ML estimates for real and hypothetical materials.

Q: What does ML-r²SCAN give for orthorhombic CdBiSe₂Cl (Pnma, no. 62)?
A: The electronic permittivity is 8.